Machine-learned estimates follow: all values approximate what the named method would give, and none is a calculation or measurement. Some random noise has been added.

Surrogate r2SCAN predicts the segregation energy (final minus initial energy as the dopant leaves the semiconductor interior for the best interface site) for Zn at a site normally held by Si placed at the Cr3Ge-on-SiGe(001) interface (remark: an idealized interface) to be about -1.09 eV.
Within surrogate r2SCAN, the segregation energy per dopant atom for an interstitial Hf atom at the interface that Si(001) forms with amorphous Si0.7Ge0.3O2 (remark: an idealized interface; a learned potential made the glass) comes to about -3.12 eV.
Result for YB12 on Si(110) with an extra Cr atom between lattice sites at the interface (remark: an idealized interface), surrogate r2SCAN level, segregation energy: -2.2 eV.
Checked the surrogate r2SCAN segregation energy for an interface between TaRh3 and Si(001) containing Al at an interstitial site (remark: an idealized interface) and got -2.6 eV.
Next is an extra W atom between lattice sites at an interface site in the Tm/SiGe(001) stack (remark: an idealized interface), where surrogate r2SCAN puts the solute segregation energy (energy with the dopant at its preferred interface site less that with it in the semiconductor) at -2.3 eV.
Surrogate r2SCAN segregation energy (dopant energy at the best interface site minus that inside the semiconductor) for one W atom in an interstitial position where CoSi (FeSi type) meets SiGe(110) (remark: an idealized interface): -2.93 eV.
Property: bulk-to-interface transfer energy (dopant energy at the best interface site minus that in the semiconductor); system: N on a host lattice site at the junction of NiSi and Ge(001) (remark: an idealized interface); surrogate r2SCAN value: -1.65 eV.
Turning to one Zn atom in place of a host Si atom at an interface site in the amorphous Y0.8Ta0.2O1.7/SiGe3(001) stack (remark: an idealized interface; a learned potential made the glass), the surrogate r2SCAN best-site segregation energy amounts to -0.5 eV.
The value we adopt for the surrogate r2SCAN best-site segregation energy of an interface between NbB and Si(001) containing a substitutional Al atom (remark: an idealized interface) is -1.5 eV.
This section concerns one C atom in an interstitial position located at the Si(001)/TaGe2 boundary (remark: an idealized interface), whose energy of segregation (dopant at the optimal interface site minus dopant in the semiconductor) in surrogate r2SCAN is -2.3 eV.
Method: surrogate r2SCAN; property: segregation energy (negative when the best interface site is more stable than a site inside the semiconductor); structure: the Mn_i defect at the plane of contact between LaNi3 (relaxed from COD 1539220) and Si(111) (remark: an idealized interface); value: -1.8 eV.
Entry for the amorphous Y0.8Ta0.2O1.7/SiGe3(001) interface with an interstitial Al atom (remark: an idealized interface; a learned potential made the glass): surrogate r2SCAN interface segregation energy (lowest-energy interface site minus semiconductor bulk site) = about -3.92 eV.
Note on Zn substituting for Si at the boundary between SiGe(110) and a film of Sc (hcp) (remark: an idealized interface): segregation energy per atom (most stable interface position minus a position inside the semiconductor) with surrogate r2SCAN is -0.92 eV.
The predicted bulk-to-interface transfer energy (dopant energy at the best interface site minus that in the semiconductor) for the vanadium interstitial at the interface between Pd and Ge(001) (remark: an idealized interface), using surrogate r2SCAN, is -1.87 eV.
